A fitted model's guesses for real and hypothetical materials

crystal	theory	remark	formation energy per atom (ΔE_f) [eV per atom]
glassy germanium-silicon-sulfur (23 at.% Ge, 17 at.% Si and 60 at.% S)	ML-r2SCAN+D3	a learned potential made the glass	-0.42